Zr29As3C15O13 [P63/mcm]; ML-r2SCAN meta-GGA; modulus of rigidity (G): 112 GPa